# Predictions of a model fitted to DFT for known or invented materials (not first-principles results)

When trigonal scandium aluminum silicide (Sc$_{3}$Al$_{2}$Si$_{4}$) (No. 164) is calculated with ML-r2SCAN meta-GGA, the Q$_{LSP}$ (−ε′/ε″) at 633 nm is 0.02.